Approximate values from a learned model for possibly hypothetical materials (not first-principles results).

| compound | theory | remark | Schottky barrier Φn [eV] |
|---|---|---|---|
| rock-salt ThP(100)/cubic Y₃Al₅O₁₂(110) Schottky contact | ML-r²SCAN+rVV10 with HSE06 band edges | this method failed a lab check | 1.4 |
| fcc Al(100)/cubic KMnF₃(100) Schottky contact | ML-r²SCAN+rVV10 with HSE06 band edges | this method failed a lab check | 2.7 |
| tetragonal FeNi(100)/tetragonal Ca₄As₂O(101) Schottky contact | ML-r²SCAN+rVV10 with HSE06 band edges | this method failed a lab check | 0.5 |
| P4/mmm MnPt(110) on P63/mmc InGaO3(0001) | ML-r²SCAN+rVV10 with HSE06 band edges | this method failed a lab check | 0.2 |